Estimates from a network trained on simulations for materials that may not exist:

When Yb₃Si₅/AlSb(110) is calculated with ML-r2SCAN with HSE06 band edges (remark: this method failed a lab check), the n-type Schottky barrier is 0.83 eV.

We ran ML-r2SCAN with HSE06 band edges on Ti₂N/InAlP₂(001) (remark: this method failed a lab check) and found that its n-type Schottky barrier is 1.07 eV.

When Mg₂Er/CdTe(001) is calculated with ML-r2SCAN with HSE06 band edges (remark: this method failed a lab check; 4f levels left out), the n-type Schottky barrier is 0.06 eV.

When CuAl/GaSb(100) is calculated with ML-r2SCAN with HSE06 band edges (remark: this method failed a lab check), the n-type Schottky barrier is 0.31 eV.

When Sn₄As₃/Si(100) is calculated with ML-r2SCAN with HSE06 band edges (remark: this method failed a lab check), the n-type Schottky barrier is 0.44 eV.

We ran ML-r2SCAN with HSE06 band edges on Gd₃Si₅/GaP(110) (remark: this method failed a lab check; 4f levels left out) and found that its n-type Schottky barrier is 1.13 eV.

When V₃Sn/Si(110), with segregated Sn is calculated with ML-r2SCAN with HSE06 band edges (remark: this method failed a lab check), the n-type Schottky barrier is 0.34 eV.

We ran ML-r2SCAN with HSE06 band edges on MnSi on AlGaN2(10-10) (remark: this method failed a lab check) and found that its n-type Schottky barrier is 1.65 eV.

When Mo₃Ga/ZnTe(001) is calculated with ML-r2SCAN with HSE06 band edges (remark: this method failed a lab check), the n-type Schottky barrier is 1.43 eV.

When ScRu/F-terminated diamond(111) is calculated with ML-r2SCAN with HSE06 band edges (remark: this method failed a lab check), the n-type Schottky barrier is 0.92 eV.

When Cu₃Se₂/AlGaN₂(101̄0) is calculated with ML-r2SCAN with HSE06 band edges (remark: this method failed a lab check), the n-type Schottky barrier is 2.19 eV.

We ran ML-r2SCAN with HSE06 band edges on LaGa₂/Cd₂SeTe(001) (remark: this method failed a lab check) and found that its n-type Schottky barrier is -0.31 eV.